# Output of a DFT surrogate for real and hypothetical materials (not calculations)

[ML-HSE06+SOC] interface of In0.5625Al0.1875Ga0.25P with ZnSSe (Se fraction 0.625) on GaP(001) (remark: this method failed a lab check): valence band lineup (In0.5625Al0.1875Ga0.25P measured from ZnS0.375Se0.625) = 0.60 eV